Compound & Space group & Case & Method & Remark & Result \\
\hline
La2SiO4(CN2) & P-1 & - & ML-DFT-r2SCAN & - & static relative permittivity 14 \\
amorphous SiO2/HfO2 stack with an oxide layer whose cations are 75% phosphorus and 25% barium & - & - & ML-DFT-r2SCAN & a learned potential made the glass; this method failed a lab check; the HfO2 is largely crystalline & ΔVt -0.75 V \\
magnesium selenite (MgSeO3) & Pnma & - & ML-DFT-r2SCAN & - & hole effective mass 2.4 m0 \\
CuAu(101) on Nb2O5(111) (B-type pentoxide structure) & - & - & ML-r2SCAN+rVV10 with HSE06 band edges & - & n-type Schottky barrier 0.7 eV \\
P4/mmm TiAl(101) on Cmcm CaSO4(001) & - & - & ML-r2SCAN+rVV10 with HSE06 band edges & this method failed a lab check & n-type Schottky barrier 2.9 eV \\
Re3Zr on a SiO2 substrate & - & - & ML-DFT-r2SCAN & a learned potential made the glass & unrelaxed interfacial separation energy per unit area 2.2 J/m^2 \\
a-Se0.55W0.25Te0.2 & - & - & ML-r2SCAN+rVV10 & a learned potential made the glass & modulus of elasticity in tension 30 GPa \\
YIn2Mo3S2F14 & P-1 & - & ML-DFT-r2SCAN & - & ε∞ 3.1 \\
YBiO2S & P21/m & - & ML-DFT-r2SCAN & without LO-TO splitting & highest optical phonon frequency at Γ 533 cm-1 \\
GaP0.3125Sb0.6875/In0.0625Al0.9375As grown on InP(001) & - & - & ML-HSE06 + spin-orbit coupling & this method failed a lab check & conduction band offset ΔEc (positive if lower in GaP0.3125Sb0.6875) -0.1 eV \\
TlBa2TaO6 & Fm-3m & - & ML-DFT-r2SCAN & without LO-TO splitting & highest optical phonon frequency at Γ 801 cm-1 \\
Ti2PdPt9 & P4/mmm & - & ML-DFT-r2SCAN & - & G 99 GPa \\
RbLiCd3S4 & Cm & (100)-oriented surface, from the bulk band edges & ML-DFT-HSE06 & - & ionization potential (IP) 5.1 eV \\
Cs5Sr18Hf10N6 & R-3 & (14-50)-oriented surface & ML-r2SCAN+rVV10 & - & surface energy per unit area 0.3 J/m^2 \\
Ba0.5Pb0.5Hf0.25Sn0.75O3/KNb0.75Sb0.25O3 grown on LaLu0.75Y0.25O3(001) & - & - & an ML model of a dielectric-dependent hybrid + spin-orbit coupling & this method failed a lab check & conduction band offset ΔEc (positive if lower in Ba0.5Pb0.5Hf0.25Sn0.75O3) -1.4 eV \\
GeSi3 & P-6m2 & Ge on Si's site & ML-r2SCAN with HSE06 band edges & further charges may be stable & (+1/0) thermodynamic transition level above the valence band edge 0.0 eV \\
I-42d AgInS2(110) deposited on P63mc AlN(11-20) & - & - & ML-r2SCAN+rVV10 with HSE06 band edges & - & valence band offset ΔEv (positive if lower in AlN) 1.3 eV \\
Sc5Te6S2 & P21 & (001) surface & ML-DFT-r2SCAN & - & hydrogen adsorption energy calculated with the r²SCAN functional 0.1 eV \\
Cs3IO5 & Cmcm & point defect N_{O} & ML-r2SCAN with HSE06 band edges & further charges may be stable & (0/−1) thermodynamic transition level above the valence band edge 2.8 eV \\
amorphous Y61Si27Ti12 oxide & - & - & ML-DFT-HSE06 & a learned potential made the glass & estimated band gap including tail states 4.8 eV \\
Zr2Au3Co & Fmmm & - & ML-DFT-r2SCAN & - & Drude plasma frequency 3.0 eV \\
Sc3Mg3Ag2 & Pmmm & - & ML-DFT-r2SCAN & - & E_form -0.1 eV per atom \\
Ag2CdZrS4 & I-4 & - & ML-HSEsol & without LO-TO splitting & highest optical phonon frequency at Γ 380 cm-1 \\
C2/c SrSiO3(11-1) deposited on F-43m GaSb(110) & - & - & ML-r2SCAN+rVV10 with HSE06 band edges & - & valence band offset ΔEv (positive if lower in GaSb) -4.3 eV \\